Machine-learning estimates, not calculations

Compound, Space group, Case, Method, Result
4H-SiC, P63mc, Be on C's site next to Mg on Si's site, surrogate HSE06, binding energy (positive if they attract) (Fermi level at the valence band's top) 1.91 eV
monoclinic HfO2, P21/c, vacant Hf site beside Al substituting for Hf, ML-estimated HSE06, neutral binding energy 1.17 eV
cubic BAs, F-43m, Ga on As's site next to Y on B's site, ML-estimated HSE06, "energy lowering upon pairing, Ga_As(0) + Y_B(0) + h⁺ → Ga_As–Y_B(+1) 0.56 eV"
Si2N2O, Cmc21, B_Si-Y_Si pair, ML-HSE06, binding energy associated with B_Si(0) + Y_Si(+1) → B_Si–Y_Si(+1) 1.41 eV
diamond cubic Si, Fd-3m, complex of the Al_Si substitutional defect and N at an interstitial site at nearest-neighbour separation, ML-HSE06, defect-pair binding energy for Al_Si(-1) + N_i(+1) → Al_Si–N_i(0) 1.15 eV
wurtzite GaN, -, In on Ga's site next to interstitial Fe, ML-estimated HSE06, defect-pair binding energy for In_Ga(0) + Fe_i(0) → In_Ga–Fe_i(0) 0.1 eV
monoclinic ZrO2, P21/c, W replacing a Zr atom beside substitutional Hf on the Zr sublattice, estimated HSE06, pair binding energy (Hf_Zr(0) + W_Zr(+2) → Hf_Zr–W_Zr(+2)) 0.05 eV
cuprite Cu2O, -, Sn_Cu-Cl_i pair, estimated HSE06, binding energy with pair and constituents neutral 1.51 eV
α-Ge, -, Bi on Ge's site next to Pt on Ge's site, estimated HSE06, stabilization energy of the pair in Bi_Ge(+1) + Pt_Ge(0) → Bi_Ge–Pt_Ge(+1) 0.22 eV
ZB GaAs, -, bromine replacing an arsenic atom next to a C_As substitution, ML-estimated HSE06, charge-neutral pair binding energy 1.38 eV
CaF2, Fm-3m, complex of Mo in place of one Ca atom and the F vacancy, ML-HSE06, binding energy of the pair in charge state +1 0.38 eV
"Hf0.5Zr0.5O2 in hafnia's polar orthorhombic form, with Hf and Zr in alternate (001) planes", -, vacancy on the O sublattice directly beside Zn occupying one Zr site, ML-estimated HSE06, binding energy of the complex formed via Zn_Zr(-2) + v_O(-2) → Zn_Zr–v_O(-4) 0.7 eV
hexagonal La2O3, -, In-on-La substitution paired with the Si_La substitutional defect at nearest-neighbour distance, estimated HSE06, "energy lowering upon pairing, In_La(0) + Si_La(+1) → In_La–Si_La(+1) 0.33 eV"
w-AlN, -, Fe on Al's site next to N on Al's site, ML-predicted HSE06, "energy lowering upon pairing, Fe_Al(0) + N_Al(0) → Fe_Al–N_Al(0) 0.56 eV"
zinc-blende InP, -, "extra, interstitial fluorine atom beside gallium replacing a phosphorus atom", ML-HSE06, association energy for Ga_P(0) + F_i(-1) → Ga_P–F_i(-1) 0.54 eV
CuAu-I ordered InGaAs2, P-4m2, "Ge_In substitutional defect in the first coordination shell of S occupying one As site, an ordered alloy", surrogate HSE06, fixed-charge binding energy (q = 0) -0.25 eV
rhombohedral perovskite LaAlO3, -, 1NN complex of Zr at a site normally held by Al with the Ga_La substitutional defect, estimated HSE06, neutral-state association energy 1.1 eV
β-Ga2O3, C2/m, Mo replacing a Ga atom next to a Fe atom at an interstitial site, ML-predicted HSE06, binding energy (Fermi level at mid-gap) -0.39 eV
α-Al2O3, R-3c, first-neighbour pair formed by substitutional Li on the Al site and one Se atom in place of a host O atom, ML-HSE06, "energy lowering upon pairing, Li_Al(+1) + Se_O(+3) → Li_Al–Se_O(+4) 4.4 eV"
quartz (silicon dioxide), P3_221, carbon substitutional on oxygen next to interstitial vanadium, estimated HSE06, binding energy (positive if they attract) (C_O(+1) + vanadium_i(+2) → C_O–vanadium_i(+3)) 0.3 eV
ceria (CeO2), Fm-3m, one Na atom in an interstitial position with Al on the Ce sublattice as its nearest neighbour, ML-HSE06, association energy for Al_Ce(-1) + Na_i(+1) → Al_Ce–Na_i(0) 0.78 eV
bixbyite In2O3, Ia-3, Mo_In substitutional defect and a vacancy left by a missing O atom side by side, ML-estimated HSE06, binding energy when E_F lies at the host's own trapped hole's level -1.91 eV
2H-MoS2, -, K atom at an interstitial site beside Al at a Mo site, surrogate HSE06, binding energy for Al_Mo(-3) + K_i(+1) → Al_Mo–K_i(-2) 1.36 eV
rutile GeO2, -, Sr on the Ge sublattice paired with Mg substituting for Ge at nearest-neighbour distance, ML-predicted HSE06, binding energy associated with Mg_Ge(-1) + Sr_Ge(0) → Mg_Ge–Sr_Ge(-1) 1.57 eV